Estimates for ideal, clean interfaces

orthorhombic Ca2Si(001) deposited on tetragonal PbTiO3(100) by ML-r2SCAN+rVV10 -> ideal work of separation (W_sep) 2.05 J/m2
cubic ScRh3(111) deposited on cubic PdSb2(111) by ML-r2SCAN+rVV10 -> ideal work of separation (W_sep) 2.86 J/m2
trigonal TiS2(0001) deposited on cubic BAs(111)A by ML-r2SCAN+rVV10 -> ideal work of separation (W_sep) 1.73 J/m2
hexagonal Pt2Si3(0001) deposited on cubic Li2Te(111) by ML-r2SCAN+rVV10 (remark: this method failed a lab check: work of separation) -> ideal work of separation (W_sep) 0.87 J/m2
rhombohedral PtCoO2(0001) deposited on cubic Pd(110) by ML-r2SCAN+rVV10 -> ideal work of separation (W_sep) 4.43 J/m2
Pnma PdSi(101) on Pnma IrGe(101) by ML-r2SCAN+rVV10 -> ideal work of separation (W_sep) 3.58 J/m2
hexagonal YSi2(11-20) deposited on cubic SnTe(111) by ML-r2SCAN+rVV10 (remark: this method failed a lab check: work of separation) -> ideal work of separation (W_sep) 0.6 J/m2
Pt(001) on MoO2(−101) (tugarinovite structure) by ML-r2SCAN+rVV10 (remark: this method has passed no lab check, and failed one on pairs that react) -> separation work 1.68 J/m2
Cmc21 WP2(021) on P63/mmc GaS(0001) by ML-r2SCAN+rVV10 (remark: this method failed a lab check: work of separation) -> ideal work of separation (W_sep) 0.22 J/m2
Pm-3m TbHg(111) on I41/amd MoB(001) by ML-r2SCAN+rVV10 -> ideal work of separation (W_sep) 3.03 J/m2
Pb(111) on an orthorhombic perovskite-type CaTiO3(001) substrate by ML-r2SCAN+rVV10 (remark: this method failed a lab check: a work of adhesion's change between two substrates) -> separation work 0.41 J/m2
orthorhombic WP2(021) deposited on cubic Mg2Si(111) by ML-r2SCAN+rVV10 (remark: this method failed a lab check: work of separation) -> ideal work of separation (W_sep) 1.19 J/m2
orthorhombic Hf3AlN(001) deposited on hexagonal ZnO(10-10) by ML-r2SCAN+rVV10 (remark: this method failed a lab check: work of separation) -> ideal work of separation (W_sep) 2.54 J/m2
P4mm BaTiO3(110) on Pnma LaRhO3(100) by ML-r2SCAN+rVV10 -> ideal work of separation (W_sep) 3.15 J/m2
Fm-3m LiBr(100) on Fm-3m RbBr(100) by ML-r2SCAN+rVV10 -> ideal work of separation (W_sep) 0.2 J/m2
rhombohedral Mo3Te4(01-12) deposited on cubic Bi2Ru2O7(110) by ML-r2SCAN+rVV10 -> ideal work of separation (W_sep) 1.03 J/m2
P6/mmm CoSn(20-21) on P63/mmc Hf(10-10) by ML-r2SCAN+rVV10 -> ideal work of separation (W_sep) 3.6 J/m2
orthorhombic Ag3Sn(001) deposited on monoclinic CoGe(100) by ML-r2SCAN+rVV10 -> ideal work of separation (W_sep) 2.01 J/m2
Ca(111) on a cubic perovskite-type KTaO3(110) substrate by ML-r2SCAN+rVV10 (remark: this method failed a lab check: a work of adhesion's change between two substrates) -> separation work 1.42 J/m2
I4/mmm HfH2(101) on Pnma BaBr2(001) by ML-r2SCAN+rVV10 (remark: this method failed a lab check: work of separation) -> ideal work of separation (W_sep) 0.43 J/m2
Ca(111) on SiO2(100) (rutile structure) by ML-r2SCAN+rVV10 (remark: this method failed a lab check: a work of adhesion's change between two substrates) -> separation work 1.02 J/m2
Fd-3m PrPt2(100) on Fm-3m NdTe(100) by ML-r2SCAN+rVV10 -> ideal work of separation (W_sep) 1.8 J/m2
rhombohedral LiPb(10-11) deposited on cubic Nb3Al2C(100) by ML-r2SCAN+rVV10 -> ideal work of separation (W_sep) 2.13 J/m2
Ba(110) on a zircon-type HfSiO4(101) substrate by ML-r2SCAN+rVV10 (remark: this method failed a lab check: a work of adhesion's change between two substrates) -> separation work 1.39 J/m2